Estimates, from a fitted model

Columns: ML-estimated formation enthalpy [eV per atom]; ML-estimated volume per atom [Å³]
USb3: -0.48 26.3
ThC6Cl10: -0.70 24.1
U2GeH4O10: -2.24 12.77